Estimates from a network trained on simulations for possibly hypothetical materials

AcOsSi₃ (space group I4mm) by ML-r2SCAN -> width of hyperbolic range 0.000 eV